Estimated by a model fitted to DFT

Calculations on hexagonal Zn(0001) on an antifluorite Ir2P(100) substrate with ML-predicted r²SCAN+rVV10 yield an interfacial work of separation of 3.6 J/m2. With ML-predicted r²SCAN+rVV10, we obtain for Pt(111) on Zr-terminated SrZrO3(101) (remark: this method failed a lab check: a work of adhesion's change between two substrates) an interfacial work of separation of 1.4 J/m2. With ML-predicted r²SCAN+rVV10, we obtain for tetragonal NbP(101) on an ε-Ni3N(11-21) substrate an interfacial work of separation of 3.7 J/m2. Calculations on hexagonal Be(0001) on a cubic ScAl3(110) substrate with ML-predicted r²SCAN+rVV10 yield an interfacial work of separation of 2.4 J/m2. With ML-predicted r²SCAN+rVV10, we obtain for Pm-3m MgPd(110) on I4/mmm Ca4As2O(001) (remark: this method failed a lab check: work of separation) an interfacial work of separation of 1.3 J/m2. With ML-predicted r²SCAN+rVV10, we obtain for I4/mcm CuAl2(110) on P-3m1 PtTe2(0001) an interfacial work of separation of 0.9 J/m2. Calculations on Pnnm CrB4(100) on P-3m1 MgBr2(0001) with ML-predicted r²SCAN+rVV10 (remark: this method failed a lab check: work of separation) yield an interfacial work of separation of 0.7 J/m2. With ML-predicted r²SCAN+rVV10, we obtain for tetragonal Tb2O2Te(101) on a cubic Si(100) substrate an interfacial work of separation of 1.4 J/m2. Calculations on P63/m Nb3S4(10-10) on P4/nmm ZrSiS(001) with ML-predicted r²SCAN+rVV10 yield an interfacial work of separation of 1.1 J/m2. Calculations on face-centered cubic Pt(111) on a rhombohedral KLaTe2(10-14) substrate with ML-predicted r²SCAN+rVV10 (remark: this method failed a lab check: work of separation) yield an interfacial work of separation of 1.6 J/m2. Calculations on Pm-3m ZrRh3(111) on 4H SiC(11-20) with ML-predicted r²SCAN+rVV10 (remark: this method failed a lab check: work of separation) yield an interfacial work of separation of 4.3 J/m2. With ML-predicted r²SCAN+rVV10, we obtain for cubic SrPd2(100) on a cubic MgAu(110) substrate an interfacial work of separation of 2.2 J/m2. Calculations on I4/mmm Pa(101) on P4/mmm CuAu(110) with ML-predicted r²SCAN+rVV10 yield an interfacial work of separation of 3.6 J/m2. With ML-predicted r²SCAN+rVV10, we obtain for orthorhombic NiSi(111) on an orthorhombic Cu2GeTe3(010) substrate an interfacial work of separation of 1.7 J/m2. Calculations on hexagonal La10Si8O3(10-10) on a cubic Rb2S(111) substrate with ML-predicted r²SCAN+rVV10 (remark: this method failed a lab check: work of separation) yield an interfacial work of separation of 0.5 J/m2. Calculations on Pm-3m LaSn3(111) on Pm-3m MgAg(111) with ML-predicted r²SCAN+rVV10 yield an interfacial work of separation of 1.6 J/m2. Calculations on tetragonal BiOBr(001) on an α-CaF2(110) substrate with ML-predicted r²SCAN+rVV10 yield an interfacial work of separation of 0.2 J/m2. Calculations on Fm-3m LaTe(100) on Pbca ZnAs(100) with ML-predicted r²SCAN+rVV10 (remark: this method failed a lab check: work of separation) yield an interfacial work of separation of 1.1 J/m2. Calculations on tetragonal CoGa3(111) on a CaCu5-type YCo5(0001) substrate with ML-predicted r²SCAN+rVV10 yield an interfacial work of separation of 3.7 J/m2. With ML-predicted r²SCAN+rVV10, we obtain for orthorhombic ScGe2(010) on an orthorhombic Y4C5(100) substrate an interfacial work of separation of 1.9 J/m2. With ML-predicted r²SCAN+rVV10, we obtain for Pm-3m ScRh3(100) on Pm-3m VIr3(111) an interfacial work of separation of 4.9 J/m2. Calculations on δ-TaNi3(010) on a face-centered cubic Rh(110) substrate with ML-predicted r²SCAN+rVV10 yield an interfacial work of separation of 5.4 J/m2. With ML-predicted r²SCAN+rVV10, we obtain for cubic YPt3(100) on a cubic SrHg(100) substrate an interfacial work of separation of 3.3 J/m2. With ML-predicted r²SCAN+rVV10, we obtain for Im-3m Ta(110) on I41md TaAs(103) an interfacial work of separation of 3.8 J/m2. Calculations on monoclinic In6S7(001) on a trigonal GeO2(10-11) substrate with ML-predicted r²SCAN+rVV10 yield an interfacial work of separation of 0.9 J/m2. Calculations on face-centered cubic Pt(100) on a hexagonal SrCuAs(10-10) substrate with ML-predicted r²SCAN+rVV10 (remark: this method failed a lab check: work of separation) yield an interfacial work of separation of 2.7 J/m2. With ML-predicted r²SCAN+rVV10, we obtain for tetragonal Ir3Si(110) on a tetragonal ScVO4(110) substrate (remark: this method failed a lab check: work of separation) an interfacial work of separation of 1.6 J/m2. With ML-predicted r²SCAN+rVV10, we obtain for hexagonal YCu5(10-10) on a trigonal Pr2O2S(01-11) substrate (remark: this method failed a lab check: work of separation) an interfacial work of separation of 1.2 J/m2. Calculations on cubic SrZrO3(110) on a cubic CdSe(110) substrate with ML-predicted r²SCAN+rVV10 yield an interfacial work of separation of 1.2 J/m2. With ML-predicted r²SCAN+rVV10, we obtain for delafossite PtCoO2(0001) on a face-centered cubic Pt(110) substrate an interfacial work of separation of 4.9 J/m2. With ML-predicted r²SCAN+rVV10, we obtain for tetragonal ZrS(001) on a hexagonal AlN(10-10) substrate (remark: this method failed a lab check: work of separation) an interfacial work of separation of 0.8 J/m2. Calculations on Pd(001) on MoB2(01−12) with ML-predicted r²SCAN+rVV10 (remark: this method has passed no lab check, and failed one on pairs that react) yield an interfacial work of separation of 4.2 J/m2.